Machine-learning estimates, not calculations

When a P6_3/mmc Nb2GaC (0001)/Pm-3m ScPt3 (111) stack is calculated with ML-r2SCAN+rVV10, the interfacial work of separation is 4.75 J/m². We ran ML-r2SCAN+rVV10 on C2/c Pd5B2(100) on Fm-3m YB12(110) and found that its interfacial work of separation is 3.05 J/m². When a P-6m2 ZrTe (10-10)/Pnma Cd2GeAs4 (001) stack is calculated with ML-r2SCAN+rVV10 (remark: this method failed a lab check: work of separation), the interfacial work of separation is 0.42 J/m². When a P6_222 NbGe2 (10-10)/P4_2/mnm MnF2 (100) stack is calculated with ML-r2SCAN+rVV10 (remark: this method failed a lab check: work of separation), the interfacial work of separation is 1.31 J/m². We ran ML-r2SCAN+rVV10 on CoAl (110) in contact with CrB-type NbB (111) (remark: this method has passed no lab check, and failed one on pairs that react) and found that its interfacial work of separation is 4.09 J/m². We ran ML-r2SCAN+rVV10 on a P6_3mc InN (10-10)/Fdd2 Sr3P4 (100) stack and found that its interfacial work of separation is 1.37 J/m². We ran ML-r2SCAN+rVV10 on a Pm-3m SmRh (111)/P6/mmm TaB2 (10-11) stack and found that its interfacial work of separation is 3.17 J/m². We ran ML-r2SCAN+rVV10 on Mo (110) in contact with C40-type TaSi2 (10−11) (remark: this method has passed no lab check, and failed one on pairs that react) and found that its interfacial work of separation is 4.29 J/m². We ran ML-r2SCAN+rVV10 on a P6_3/mmc Nb2GaC (0001)/Pm-3m SrZrO3 (100) stack (remark: this method failed a lab check: work of separation) and found that its interfacial work of separation is 1.82 J/m². When TiN(001) on TaN-ended TaN(11−21) (ε-TaN structure) is calculated with ML-r2SCAN+rVV10 (remark: this method has passed no lab check, and failed one on pairs that react), the interfacial work of separation is 2.49 J/m². We ran ML-r2SCAN+rVV10 on Pm-3m TiTc(100) on P6/mmm YB2(11-20) and found that its interfacial work of separation is 4.35 J/m². When a P4_32_12 ZnP2 (001)/Pnma SrCaSn (100) stack is calculated with ML-r2SCAN+rVV10, the interfacial work of separation is 1.14 J/m².